Surrogate-model predictions

crystal	space group	system	functional	remark	result
beta-trisilicon tetranitride	P6$_3$/m	Fe$_{\mathrm{Si}}$–Mg$_{\mathrm{Si}}$	surrogate HSE	shallow levels aren't counted	transition level ε(0/-1) measured from the VBM 0.81 eV
α-Al2O3	R-3c	Ca on Al's site next to Te on O's site	ML-predicted HSE	-	binding energy (Ca$_{\mathrm{Al}}^{•}$ + Te$_{\mathrm{O}}^{•••}$ -> (Ca$_{\mathrm{Al}}$–Te$_{\mathrm{O}}$)$^{••••}$, positive if bound) 3.13 eV